Surrogate-model predictions

monoclinic zirconium oxide, pair made of chlorine substituting for oxygen and a cobalt interstitial by ML-estimated HSE06 hybrid DFT (remark: shallow levels aren't counted) -> transition level above valence band (+1/0) 4.52 eV